Estimates, from a fitted model

# ML-estimated band gap [electron-volts]; ML-estimated bulk modulus K [GPa]; ML-estimated shear modulus [GPa]; ML-estimated formation enthalpy [eV per atom]; ML-estimated melting point [K]
Nb0.1Ni0.9O = 3.26, 189, 83, -1.43, 1900
Ag0.0441Cu0.6909Ga0.71Ge0.285S2 = 2.20, 67, 30.7, -0.66, 1200
HI0.06Cl0.94 = 7.13, 5.7, 3.10, -0.58, 170
K2Zn6SiAs4P2 = 1.41, 44.3, 24.5, -0.43, 1300
MgNiTe2 = 0.30, 45.6, 21.0, -0.57, 1200
RbInSeSO6 = 4.39, 33.3, 18.3, -1.62, 1000
Fe6CoPdO11 = 1.44, 187, 59, -1.57, 1600
OsVS = 0.43, 194, 103, -0.54, 1900
Sn0.79Ge0.21Se = 0.90, 34.4, 16.8, -0.42, 900
La4Y2CuSi4O18 = 3.43, 129, 56, -3.45, 2000
MgSnHg2Te4 = 0.56, 29.2, 12.6, -0.38, 840
IrGeSe = 1.09, 155, 93, -0.49, 1600
Na3.92Li0.08CdP2 = 1.53, 26.4, 13.6, -0.45, 1000
Tl3AgSb2Te2 = 0.21, 33.4, 14.5, -0.18, 720
Tl2BiP1.8As0.2S7 = 1.91, 23.3, 11.7, -0.40, 820
EuYb1.6In0.4O4 = 3.23, 140, 61, -3.36, 2200
LiAl2AgS4 = 3.70, 59, 22.2, -1.22, 1300
SrWS3 = 0.90, 60, 28.7, -1.40, 1500
Li0.1Zn0.9Ge0.79Ga1.21N3 = 3.11, 182, 100, -0.54, 1800
Ce2CdS4 = 2.22, 68, 25.7, -1.97, 1900
BaAl0.2Ga3.8Se7 = 2.77, 40.4, 21.0, -1.08, 1300
Ca0.96Ba0.04H2 = 3.96, 47.4, 32.8, -0.62, 1200
BaYb2Te4 = 1.27, 40.3, 18.6, -1.66, 1500
LiSrYO3 = 5.99, 97, 59, -3.21, 2000
K2Zn2.97Cd0.03SnAs4 = 0.77, 38.6, 21.8, -0.43, 1100
ZnSe0.55S0.45O3 = 4.95, 55, 25.4, -1.49, 990
Cs2NaFeBr6 = 1.75, 17.6, 8.2, -1.56, 800
K1.5Cs1.5Mo10O30 (C2/m) = 1.96, 52, 27.0, -2.03, 1100
TiOF = 1.49, 125, 58, -3.38, 1700
MgCu2GeTe4 = 0.98, 49.9, 19.1, -0.35, 980
Ba2As2Se2.9P0.1O15 = 4.62, 49.7, 28.1, -1.65, 1000
NaZrFeF8 = 3.93, 40.3, 23.7, -3.30, 970